# Estimates from a network trained on simulations

We ran ML-r²SCAN on Mo in hcp Co at 700 K and found that its intergranular segregation free energy is -0.25 eV.

When Ta(110) on Mg-ended KMgF3(001) (cubic perovskite structure) is calculated with ML-r2SCAN+rVV10 with HSE06 band edges, the electron barrier height is 3.54 eV.

We ran ML-HSE06+SOC on an AlSb0.75As0.25/In0.75Al0.25As0.9375Sb0.0625 heterostructure grown on InP0.5Sb0.5(110) (remark: this method failed a lab check) and found that its conduction band step from the first layer to the second layer is -1.16 eV.

When a BaGe0.5Hf0.5O3/LaLu0.5Sc0.5O3 heterostructure grown on KNbO3(001) is calculated with an ML model of a dielectric-dependent hybrid+SOC (remark: this method failed a lab check), the valence band step from the second layer to the first layer is -0.69 eV.